Estimated by a model fitted to DFT

| crystal | theory | remark | W_sep [J/m2] |
|---|---|---|---|
| WN (0001)/hexagonal C (0001) junction | ML-predicted r2SCAN+rVV10 | - | 1 |
| Mo2N (100)/Hf3Al3C5 (0001) junction | ML-predicted r2SCAN+rVV10 | - | 3.1 |
| CoAl (111)/PtAl (111) junction | ML-predicted r2SCAN+rVV10 | - | 5.2 |
| GeS2 (001)/hexagonal CdS (10-10) junction | ML-predicted r2SCAN+rVV10 | - | 0.2 |
| Cs2ZrCl6 (111)/PbI2 (0001) [4H polytype] junction | ML-predicted r2SCAN+rVV10 | - | 0.2 |
| I4/mmm La2BiO2(101) on R-3m Bi3Se4(0001) | ML-predicted r2SCAN+rVV10 | - | 1 |
| PbTe (100)/MgPSe3 (0001) junction | ML-predicted r2SCAN+rVV10 | - | 0.3 |
| ZrTe2 (0001)/Ge2ON2 (010) junction | ML-predicted r2SCAN+rVV10 | this method failed a lab check: work of separation | 0.3 |